ScPdZnAl4 [P3m1] by ML-DFT-r2SCAN → average sound speed v_avg 4.01 km/s